Surrogate-model predictions

estimated HSE06 gives C on S's site next to Zr on Mo's site in bulk 2H-MoS2 (remark: shallow levels aren't counted) a ε(0/-1) above the valence band maximum of 0.16 eV.
ML-predicted r2SCAN gives B in interstitial configuration in charge state +3 in YF3 (orthorhombic) a migration barrier of 1.16 eV.
estimated r2SCAN gives interstitially diffusing Ta with charge +5 in SiC in F-43m (3C) a kinetic barrier to long-range diffusion of 3.15 eV.
ML-estimated r2SCAN gives the -2 state of Zn_Si + V_Si complex in silicon a kinetic barrier to long-range diffusion of 1.41 eV.